Machine-learning estimates, not calculations

## P6/mmm YB2(10-10) on Pm-3m NdHg(100)
ML-estimated r²SCAN+rVV10 results
work of separation per unit area: 3.9 J/m²

## P4/mbm V3B2(110) on P63/mcm Sc5Ge3(10-10)
ML-estimated r²SCAN+rVV10 results
work of separation per unit area: 4.42 J/m²

## film of I4_1/amd Sn (100) on P-3m1 SnSe2 (0001)
ML-estimated r²SCAN+rVV10 results
remark: this method failed a lab check: work of separation
work of separation per unit area: 0.43 J/m²

## film of Im-3m Fe (110) on R-3m B6P (01-12)
ML-estimated r²SCAN+rVV10 results
remark: this method failed a lab check: work of separation
work of separation per unit area: 3.5 J/m²

## film of Pnma TiSi (210) on I4_1/amd TbVO4 (110)
ML-estimated r²SCAN+rVV10 results
remark: this method failed a lab check: work of separation
work of separation per unit area: 1.21 J/m²

## film of P-62m Pd2Si (10-10) on Cmcm Hf3AlN (021)
ML-estimated r²SCAN+rVV10 results
work of separation per unit area: 3.99 J/m²

## film of Pnma ZrPtGe (100) on I4/mmm NbPd3 (001)
ML-estimated r²SCAN+rVV10 results
work of separation per unit area: 4.12 J/m²

## film of P6_3/mmc Hf2S (10-12) on P6_3/mmc PtSn (10-10)
ML-estimated r²SCAN+rVV10 results
work of separation per unit area: 2.83 J/m²

## film of R-3m RbTmO2 (10-14) on R-3m Ba3Nb2O8 (01-12)
ML-estimated r²SCAN+rVV10 results
work of separation per unit area: 0.68 J/m²

## film of Pm-3m LaPb3 (111) on I4_1/amd LuVO4 (100)
ML-estimated r²SCAN+rVV10 results
remark: this method failed a lab check: work of separation
work of separation per unit area: 0.93 J/m²

## P63/mmc Zn(0001) on Pbam Ru5Si3(110)
ML-estimated r²SCAN+rVV10 results
work of separation per unit area: 3.11 J/m²

## I41/a SrZnF4(001) on P-3m1 MgO2H2(0001)
ML-estimated r²SCAN+rVV10 results
work of separation per unit area: 0.42 J/m²

## F-43m CdSe(111)A on R-3m Sb2Te3(0001)
ML-estimated r²SCAN+rVV10 results
work of separation per unit area: 0.3 J/m²

## film of Pm-3m HoTl (111) on Pm-3m VRh3 (111)
ML-estimated r²SCAN+rVV10 results
work of separation per unit area: 3.43 J/m²

## Pb(001) on MoSi2(110) (molybdenum disilicide structure)
ML-estimated r²SCAN+rVV10 results
remark: this method has passed no lab check, and failed one on pairs that react
interface separation energy: 1.4 J/m²

## film of P-3m1 SrMg2As2 (0001) on P6_3mc CdBr2 (0001) [4H polytype]
ML-estimated r²SCAN+rVV10 results
work of separation per unit area: 0.24 J/m²

## CuPd(110) on Bi2O3(010) (bismite structure)
ML-estimated r²SCAN+rVV10 results
remark: this method failed a lab check: a work of adhesion's change between two substrates
interface separation energy: 0.91 J/m²

## Im-3m Na(110) on I-42d ZnCN2(110)
ML-estimated r²SCAN+rVV10 results
remark: this method failed a lab check: work of separation
work of separation per unit area: 0.82 J/m²

## film of Imma BaAg2 (011) on Pnma CaH2 (011)
ML-estimated r²SCAN+rVV10 results
remark: this method failed a lab check: work of separation
work of separation per unit area: 0.95 J/m²

## film of R-3m LiRhO2 (10-14) on I-42d SiO2 (100)
ML-estimated r²SCAN+rVV10 results
work of separation per unit area: 1.33 J/m²

## film of I4/m Nb5Se4 (100) on I4/m Ti4O5 (101)
ML-estimated r²SCAN+rVV10 results
work of separation per unit area: 1.53 J/m²

## I41/amd Zr9S2(001) on R-3m BaNiF6(10-10)
ML-estimated r²SCAN+rVV10 results
remark: this method failed a lab check: work of separation
work of separation per unit area: 5.87 J/m²

## film of I4/mmm MoSi2 (101) on P-3m1 Ti2O (0001)
ML-estimated r²SCAN+rVV10 results
work of separation per unit area: 4.52 J/m²

## film of Fm-3m CaO (100) on Pnma NaMgF3 (010)
ML-estimated r²SCAN+rVV10 results
work of separation per unit area: 0.68 J/m²

## film of Fm-3m LaBi (100) on Pnma PdSi (101)
ML-estimated r²SCAN+rVV10 results
work of separation per unit area: 1.51 J/m²

## film of C2/m Pt3Si (110) on P6_3/mmc Hf (10-11)
ML-estimated r²SCAN+rVV10 results
work of separation per unit area: 5.2 J/m²

## film of Pm-3m ThTe (110) on Pm-3m LaMg (111)
ML-estimated r²SCAN+rVV10 results
work of separation per unit area: 1.42 J/m²

## film of I4/mmm Gd2BiO2 (101) on P6_3mc AlN (11-20)
ML-estimated r²SCAN+rVV10 results
remark: this method failed a lab check: work of separation
work of separation per unit area: 1.68 J/m²

## film of Fm-3m ZrC (100) on Pm-3m LiTl (100)
ML-estimated r²SCAN+rVV10 results
work of separation per unit area: 1.94 J/m²

## Ce (111)/Nb-terminated Nb2AlC (0001) interface
ML-estimated r²SCAN+rVV10 results
remark: this method has passed no lab check, and failed one on pairs that react
interface separation energy: 3.44 J/m²

## Pm-3m TbHg(111) on F-43m YPtSb(110)
ML-estimated r²SCAN+rVV10 results
remark: this method failed a lab check: work of separation
work of separation per unit area: 2.09 J/m²

## film of Pm-3m CoAl (111) on Fm-3m Ac (111)
ML-estimated r²SCAN+rVV10 results
work of separation per unit area: 3.75 J/m²